# Neural-network predictions for real and hypothetical materials (not first-principles results)

We ran ML-r2SCAN+rVV10 with HSE06 band edges on P6_3/mmc MoTe2(0001) grown on Fd-3m C(110) and found that its ΔE_v (MoTe2 relative to C) is 1.21 eV.